Estimates for ideal, clean interfaces

## NbSe2(0001)/WSi2(110)
ML-r2SCAN+rVV10 results
work of separation: 1.35 J/m²

## Ir2P(111)/CoGe(001)
ML-r2SCAN+rVV10 results
work of separation: 3.86 J/m²

## Bi2O2Te(101)/AlAs(111)A
ML-r2SCAN+rVV10 results
work of separation: 1.43 J/m²

## SrO(100)/SrSnO3(010)
ML-r2SCAN+rVV10 results
work of separation: 1.15 J/m²

## NbC(100)/ZnSnP2(110)
ML-r2SCAN+rVV10 results
remark: this method failed a lab check: work of separation
work of separation: 0.96 J/m²

## Al(100)/Co2AlSi2(0001)
ML-r2SCAN+rVV10 results
work of separation: 2.23 J/m²

## YMg(100)/HgF2(110)
ML-r2SCAN+rVV10 results
remark: this method failed a lab check: work of separation
work of separation: 7.03 J/m²

## MnO2(110)/LiZnP(110)
ML-r2SCAN+rVV10 results
work of separation: 1.39 J/m²

## Ta5Si3(101)/KAgO(110)
ML-r2SCAN+rVV10 results
remark: this method failed a lab check: work of separation
work of separation: 2.08 J/m²

## HfTe5(010)/BeTe(111)B
ML-r2SCAN+rVV10 results
remark: this method failed a lab check: work of separation
work of separation: 0.16 J/m²

## Ta3B2(100)/MgSe2(110)
ML-r2SCAN+rVV10 results
remark: this method failed a lab check: work of separation
work of separation: 2.79 J/m²

## P4/mmm MnPt(110) on Pmmn Ag3Sn(001)
ML-r2SCAN+rVV10 results
work of separation: 2.42 J/m²

## TiGe2(010)/AlF3(0001)
ML-r2SCAN+rVV10 results
remark: this method failed a lab check: work of separation
work of separation: 0.76 J/m²

## Al(110)/t-HfO2(001)
ML-r2SCAN+rVV10 results
remark: this method failed a lab check: work of separation
work of separation: 1.23 J/m²

## P63/mmc CuS(0001) on Pm-3m TiIr3(111)
ML-r2SCAN+rVV10 results
work of separation: 2.51 J/m²

## Pna21 ZnGeN2(010) on P21/m HfSe3(001)
ML-r2SCAN+rVV10 results
work of separation: 0.35 J/m²

## AlGaN2(010) [wurtzite (10-10)]/NaYS2(10-11)
ML-r2SCAN+rVV10 results
work of separation: 0.79 J/m²

## P63/mmc NbSe2(0001) on P4/mbm Hf3Si2(110)
ML-r2SCAN+rVV10 results
work of separation: 2.71 J/m²

## TiRu(100)/V2B3(010)
ML-r2SCAN+rVV10 results
work of separation: 7.09 J/m²

## MgIn2S4(100)/Ba2OTe(001)
ML-r2SCAN+rVV10 results
work of separation: 0.57 J/m²

## Ti9Se2(100)/TaC(100)
ML-r2SCAN+rVV10 results
work of separation: 3.68 J/m²

## β-Co(110)/LaOS(201)
ML-r2SCAN+rVV10 results
remark: this method failed a lab check: work of separation
work of separation: 1.78 J/m²

## Fd-3m MgCu2(100) on I-42d SiO2(100)
ML-r2SCAN+rVV10 results
remark: this method failed a lab check: work of separation
work of separation: 2.2 J/m²

## R-3 ZnPdF6(01-12) on P42/mnm MgF2(110)
ML-r2SCAN+rVV10 results
work of separation: 0.4 J/m²

## CuAu(101)–ZrO2(111) (baddeleyite structure) interface
ML-r2SCAN+rVV10 results
remark: this method failed a lab check: a work of adhesion's change between two substrates
work of separation: 0.89 J/m²

## Pnma LaLuO3(100) on P4/nmm BaZrN2(001)
ML-r2SCAN+rVV10 results
work of separation: 0.78 J/m²

## MgBr2(0001)/MnO2(101)
ML-r2SCAN+rVV10 results
work of separation: 0.25 J/m²

## Cd(0001)/HfTe3(001)
ML-r2SCAN+rVV10 results
work of separation: 0.63 J/m²

## HoHg(100)/TiS3(001)
ML-r2SCAN+rVV10 results
remark: this method failed a lab check: work of separation
work of separation: 3.47 J/m²

## R-3m LiCoO2(0001) on Fm-3m SrCl2(111)
ML-r2SCAN+rVV10 results
work of separation: 0.29 J/m²

## P63/mmc MnSb(10-10) on Pnma Co2Si(001)
ML-r2SCAN+rVV10 results
work of separation: 2.56 J/m²

## Pnma LaFeO3(110) on R-3 La4Ti3O12(0001)
ML-r2SCAN+rVV10 results
work of separation: 1.49 J/m²